# Approximate values from a learned model (not simulated directly)

1. Tl2HgI2F2 (C2/m): ML-r²SCAN+rVV10 predicted band gap with spin-orbit coupling 1.88 eV
2. SnGa₂O₄ (P4₃22, no. 95): ML-DFT-HSE06 predicted band gap with spin-orbit coupling 3.68 eV